AgPdIn2Te4 in Cmme was studied in ML-DFT-r2SCAN, where its resistivity–mean free path product along the best axis equals 28.4 ×10⁻¹⁶ Ω m².
Mn₂TaO₃(PO₄) in Cm was studied in ML-r²SCAN+U, where its phonon free energy at 50 K equals 76.8 meV per atom.
Within ML-r²SCAN+rVV10, Cu₂HgSiTe₄(001) (I4̄2m) covered by PrN(100) (Fm3̄m) is found to have an interface dipole barrier of -1.24 eV.
Within ML-DFT-r2SCAN, Al₂GaAgMo in P1 (remark: probably metallic, and in good metals electrons carry most of the heat) is found to have a glass limit of κ_lat of 1.04 W/(m·K).
SrGa₃GeSe in Pm was studied in ML-DFT-r2SCAN, where its SOC-corrected cohesive energy equals 3.38 eV atom⁻¹.
AgBiMo₂O₈ in C2/m was studied in ML-DFT-HSE06, where its net magnetization equals 0.000 μ_B/atom.
LiBaBO₃ in P2₁/c was studied in ML-DFT-r2SCAN, where its sub-bandgap reflectance equals 0.072.
Within ML-DFT-r2SCAN, CuMnBr4 in I-4 is found to have an electron–LO-phonon coupling constant α_e of 2.88.